Values estimated by a neural network for known or invented materials (not first-principles results)

Calculations on rhombohedral Br6 K2 Sc1 Tl1 in R-3, rhombohedral with ML-r2SCAN+rVV10 yield a cohesive energy per atom of 3.46 eV per atom.